Neural-network predictions for possibly hypothetical materials (not calculations)

Crystal & Theory & Remark & Estimated gap with tail states [eV] \\
\hline
amorphous Ga38Al21Sc21Ta20 oxide & ML-hybrid DFT (HSE06) & a learned potential made the glass & 4.93 \\